Approximate values from a learned model for real and hypothetical materials (not simulated directly)

With ML-DD-RSH-CAM with spin-orbit coupling, we obtain for LiB$_3$N (P-3m1, no. 164) an estimated band gap of 3.2 eV.

Calculations on Cr$_3$PdS$_6$ (Pmmm, no. 47) with ML-r2SCAN meta-GGA yield a resistivity at 300 K of 95 μΩ cm.

Calculations on RuNaF5 (C2/c) with ML-r2SCAN meta-GGA yield a mean electron mass of 28 electron masses.

With ML-r2SCAN meta-GGA, we obtain for AlGaMgS$_4$ (Pnma, no. 62) a shear modulus of 35 GPa.

Calculations on amorphous Ge84Ta16 oxynitride with 26% N with ML-r2SCAN meta-GGA (remark: a learned potential made the glass) yield a formation energy of -1.8 eV/atom.

Calculations on the AlAgGePAs$_4$(103) surface (I-4, no. 82) with ML-r2SCAN meta-GGA yield a surface energy of 0.5 J/m².

With ML-r2SCAN+rVV10, we obtain for the SnZrK$_2$Te$_4$(010) surface (P2/c, no. 13) (from the bulk band edges) an ionization potential of 3.8 eV.

With ML-GW (G0W0 from r2SCAN), we obtain for Zn3WN4 (I-42m) an estimated band gap of 3.4 eV.

With ML-r2SCAN with HSE06 band edges, we obtain for Be$_\text{Cs}$ in Ti$_4$BeZn$_3$Cs$_8$O$_{16}$ (C2, no. 5) (under the most favorable growth conditions for the defect) (remark: further charges may be stable) a formation energy with Fermi level in mid gap of 1.7 eV.

With ML-r2SCAN+rVV10, we obtain for Y$_2$SiO$_5$(001) with a CoAl(110) overlayer (remark: this method failed a lab check) a work of separation of 1.1 J/m².

Calculations on the Mo$_3$B(001) surface (P2/m, no. 10) with ML-r2SCAN meta-GGA yield a work function of 4.7 eV.

Calculations on S on Cr's site in CaInCrS4 (Imma) (in the growth that favours it most) with ML-r2SCAN+rVV10 with HSE06 band edges (remark: further charges may be stable) yield a formation energy with Fermi level in mid gap of 2.0 eV.

Calculations on C$_{13}$H$_{17}$IO$_4$Cr (P2$_1$, no. 4) with ML-r2SCAN+rVV10 yield a hole mass of 25 m_e.

With ML-r2SCAN with HSE06 band edges, we obtain for O$_\text{i}$ in W$_2$Sr$_3$O$_9$ (R-3c, no. 167) (remark: further charges may be stable) a transition level above valence band (0/-1) of 2.8 eV.

With ML-r2SCAN meta-GGA, we obtain for the (121) surface of CuGaGeSiP4 (I-4) a surface energy of 1.0 J/m².

Calculations on Mg on Al's site in GaAl4Sb5 (Imm2) with ML-HSE06 hybrid DFT (remark: further charges may be stable) yield a transition level above valence band (0/-1) of 0.0 eV.

Calculations on a TiN contact on AlGaAs$_2$(001) with ML-r2SCAN meta-GGA yield an interface energy of 1.6 J/m².

With ML-r2SCAN meta-GGA, we obtain for Nb$_5$C$_2$ (C2/c, no. 15) an energy of formation of -0.4 eV per atom.

With ML-r2SCAN+U, we obtain for the (11-20) surface of Mn3WO6 (R-3) (from the bulk band edges) an ionization potential of 4.8 eV.

Calculations on Se$_\text{i}$ in CuBSe$_2$ (P-4m2, no. 115) (under the most favorable growth conditions for the defect) with ML-r2SCAN with HSE06 band edges (remark: further charges may be stable) yield a formation energy with Fermi level in mid gap of 3.4 eV.

Calculations on Na$_\text{Hg}$ in ordered Mg$_{0.5}$Hg$_{0.5}$Se (P-4m2, no. 115) (under the most favorable growth conditions for the defect) with ML-r2SCAN+rVV10 with HSE06 band edges (remark: further charges may be stable) yield a formation energy with Fermi level in mid gap of 0.7 eV.

Calculations on the (110) surface of Cs2Co3Bi5 (Ibam) with ML-r2SCAN+rVV10 yield a surface energy of 0.3 J/m².

With ML-r2SCAN with HSE06 band edges, we obtain for an AuPb$_2$ contact on N-terminated diamond(110) (remark: this method failed a lab check) an electron barrier of 2.0 eV.

With ML-r2SCAN+rVV10, we obtain for the Nb$_2$MnTe$_6$(20-1) surface (C2/m, no. 12) a work function of 5.0 eV.